Estimates, from a fitted model

# ML-estimated band gap energy [eV]
CaPr2ZnS5 is 2.49
Mg14Si5Se24 is 3.24
PrSbSe2O is 0.92
Zn0.6Cu0.4I2 is 3.46
Na0.95K0.05TbSe2 is 2.94
La2In4P6CO26 is 5.06
BaTeS0.03Mo1.97O9 is 3.11
K2Mn3Ge2O8 is 3.33
Ca2Sc2GeSeS6 is 2.24
Zn2ScSbS6 is 1.86
H7SnI0.1O4Cl2.9 is 4.59
Te4Ag2HgSn is 0.33
Al0.31Ga0.69Sb is 1.03
RbNb2Mo6S10 is 0.58
Sc0.9Cd0.1AlO3 is 6.08
FeP4HS12 is 2.26
Rb3Ta2Te11As is 0.82
CsNbSb2Se10 (No. 7) is 1.33
AlI0.15Br2.85 is 4.93
NiBi4SeS6 is 0.60
GdNaTe2 is 2.13
Te2B5O10 is 4.33
Li0.12Co0.95Cu0.05O2 is 0.95
Y0.8Er0.2VO4 is 3.68
BaZnTeO is 2.64
Ba3AlSe3SCl is 3.42
Al2PtI8 is 1.89
KGaTe2 is 1.65
SiC0.9Mo0.1 is 1.88
NaLiZnSe2 is 2.66
Pr3PSe2O11 is 4.74
Hf0.08Ru0.92S1.9 is 1.36